Estimates for ideal, clean interfaces

1. Mg$_{2}$Sn(110) on a hexagonal CdS(11-20) substrate: surrogate r2SCAN+rVV10 interfacial work of separation 0.65 J/m2
2. Fe(100) on an Al(111) substrate: surrogate r2SCAN+rVV10 interfacial work of separation 4.21 J/m2
3. P42/mmc PtS(101) on R-3c TeO3(11-20): surrogate r2SCAN+rVV10 interfacial work of separation 1.5 J/m2
4. TiAl(101) on a Nb$_{3}$Ge(111) substrate: surrogate r2SCAN+rVV10 interfacial work of separation 3.35 J/m2
5. Co$_{2}$FeAl(110) on a monoclinic Al$_{2}$O$_{3}$(100) substrate: surrogate r2SCAN+rVV10 (remark: this method failed a lab check: work of separation) interfacial work of separation 0.57 J/m2
6. P-6m2 LiPd(10-10) on Pm-3m RuAl(100): surrogate r2SCAN+rVV10 interfacial work of separation 3.48 J/m2
7. SnSe$_{2}$(0001) on a MgSe$_{2}$(110) substrate: surrogate r2SCAN+rVV10 interfacial work of separation 0.24 J/m2
8. YPt$_{2}$(110) on a WSi$_{2}$(101) substrate: surrogate r2SCAN+rVV10 interfacial work of separation 3.44 J/m2
9. Sr(10-10) on an Y$_{2}$C(10-14) substrate: surrogate r2SCAN+rVV10 interfacial work of separation 0.95 J/m2
10. CuTe(001) on a Pd$_{7}$Se$_{4}$(010) substrate: surrogate r2SCAN+rVV10 interfacial work of separation 0.98 J/m2
11. Tc(10-10) on a CdSiAs$_{2}$(110) substrate: surrogate r2SCAN+rVV10 (remark: this method failed a lab check: work of separation) interfacial work of separation 2.66 J/m2
12. Pnma MoGe2(101) on R-3 MgTiO3(01-12): surrogate r2SCAN+rVV10 (remark: this method failed a lab check: work of separation) interfacial work of separation 1.16 J/m2